BaCo₂GeO₆ in No. 146 by ML-r2SCAN+U => energy of the next same-spin conduction band above the lowest conduction band 0.13 eV